Surrogate-model predictions for known or invented materials (not first-principles results).

With ML-r2SCAN, we obtain for La8MgCu2 in C2/m an electrical resistivity at 300 K of 167 μΩ·cm.

With ML-r2SCAN, we obtain for In₄GaBi in P4/mmm an electrical resistivity at 300 K of 22.6 μΩ·cm.

Calculations on SnSb (tin antimonide) in I4mm with ML-r2SCAN yield an electrical resistivity at 300 K of 10.5 μΩ·cm.

With ML-r2SCAN, we obtain for PdGa in Pnma an electrical resistivity at 300 K of 11.2 μΩ·cm.

With ML-r2SCAN, we obtain for Y₇Er₇Nb₇Hg₁₄Pd₃ in R3m an electrical resistivity at 300 K of 135 μΩ·cm.

Calculations on Cr₃MnB₈ in R3̄m with ML-PBEsol yield an electrical resistivity at 300 K of 20.1 μΩ·cm.

Calculations on Au₂In in P4/nmm with ML-PBEsol+SOC yield an electrical resistivity at 300 K of 12.4 μΩ·cm.

Calculations on Ti₈PdSn₂ in C2/m with ML-r2SCAN yield an electrical resistivity at 300 K of 187 μΩ·cm.

With ML-PBEsol+SOC, we obtain for LaPt4B12 in Im-3 an electrical resistivity at 300 K of 88 μΩ·cm.

Calculations on Hf₄Ca₂N in P3̄m1 with ML-r2SCAN yield an electrical resistivity at 300 K of 58 μΩ·cm.

With ML-r2SCAN, we obtain for ordered Hf₀.₈Ti₀.₂N in R3̄m an electrical resistivity at 300 K of 23.7 μΩ·cm.

Calculations on Pd₂CuP in Pnma with ML-r2SCAN yield an electrical resistivity at 300 K of 32.6 μΩ·cm.

Calculations on VW in Pm-3m with ML-PBEsol+SOC yield an electrical resistivity at 300 K of 7.3 μΩ·cm.

With ML-r2SCAN, we obtain for CuGa₂S₄ in P4̄2m an electrical resistivity at 300 K of 47 μΩ·cm.

With ML-r2SCAN, we obtain for ordered Mg₀.₅Zn₁.₅Y in P6/mmm an electrical resistivity at 300 K of 38.2 μΩ·cm.

Calculations on In₃AsSe₂ in Immm with ML-PBEsol yield an electrical resistivity at 300 K of 19.2 μΩ·cm.